None of the values below was calculated or measured; each is a machine-learned estimate of what the named method would yield. Some random noise has been added.

The pair binding strength (energy by which the neutral pair lies below its separate neutral constituents) obtained with ML-estimated HSE06 for substitutional Na on the W site directly beside Fe on the W sublattice in monolayer WS2 is about 1.30 eV.
Using ML-estimated HSE06, we find that the pair binding energy for Zr on a host lattice site in the first coordination shell of interstitial Al in silicon (remark: all defects neutral) is about 1.7 eV.
The ML-estimated r2SCAN value of the segregation energy (dopant energy at the best interface site minus that inside the semiconductor) for the P-on-Ge substitution at the buried interface of NbGe2-covered Ge(110) (remark: an idealized interface) is about -1.25 eV.
Method: ML-estimated HSE06; property: total binding energy (energy released on assembling the neutral cluster from isolated neutral defects); structure: a dopant-vacancy complex of composition C3V in germanium; value: 0.7 eV.
Note that the ML-estimated r2SCAN solute segregation energy (energy with the dopant at its preferred interface site less that with it in the semiconductor) for a single H interstitial at the ZrGe/Si(111) interface (remark: an idealized interface) is -1.2 eV.
The value we adopt for the ML-estimated HSE06 interstitial trapping energy of the complex formed when interstitial Pt joins the Se2V cluster in Si (remark: all defects neutral) is 3.2 eV.
In the ML-estimated HSE06 description of LaAlO3 with an interstitial C atom sitting right next to an extra Mn atom between lattice sites (remark: all defects neutral), the pair binding energy is 4.3 eV.
For the segregation energy (final minus initial energy as the dopant leaves the semiconductor interior for the best interface site) for an interface between MoAl5 and Si(111) containing As on a host lattice site (remark: an idealized interface), the ML-estimated r2SCAN value is -1.1 eV.
For a defect pair in SiGe, ordered as zinc blende (the real alloy is random) with B on the Si sublattice next to Ta at an interstitial site, the binding energy (separated minus paired, all defects neutral) at the ML-estimated HSE06 level of theory is about 1.33 eV.
The predicted relaxed film-substrate work of separation for the Ir(001)/rock salt-type VN(110) boundary decorated with an amount of B equivalent to 0.80 ML (remark: this method has passed no lab check, and failed one on pairs that react), using ML-estimated r2SCAN+rVV10, is 3.8 J/m2.
What does ML-estimated HSE06 give for the pair dissociation energy (energy needed to split the neutral pair into isolated neutral defects) of Bi on a host lattice site as a nearest neighbour of Mg on a host lattice site in germanium? about 1.50 eV.
Modelling the Pt interstitial attached to a monovacancy with three Be substituted in its first shell in Si (Fd-3m) with ML-estimated HSE06, one finds that the trap binding energy (last interstitial only, all species neutral, positive if trapped) is 3.8 eV.
Note on a single C interstitial adjacent to a single Pd atom replacing Mg in MgO: binding energy (cost of moving the two defects far apart, all species neutral) with ML-estimated HSE06 is about 5.85 eV.
The ML-estimated r2SCAN functional places the segregation energy for a substitutional Bi atom at the interface of Sc3Si5 on Ge(001) (remark: an idealized interface) at -1.5 eV.
With ML-estimated HSE06, the defect-defect binding energy for a pair of adjacent defects in bulk 2H-WS2 comprising O substituting for S and one Hf atom in an interstitial position (remark: all defects neutral) is 1.14 eV.
The table lists the ML-estimated HSE06 binding energy (neutral pair relative to its separate neutral parts, positive if bound) for B on the Si sublattice immediately neighbouring the Bi-on-Si substitution in SiGe, ordered as zinc blende (the real alloy is random) as about 1.4 eV.
The table lists the ML-estimated r2SCAN+rVV10 work of adhesion (energy per area to part the interface into relaxed surfaces, leaving the impurity where the energy is lower) for a film of W(110) on anti-CdI2-type Nb2C(0001) with a sheet density of 1.1e15 Cl atoms per cm² at the interface (remark: this method has passed no lab check, and failed one on pairs that react) as 0.3 J/m2.
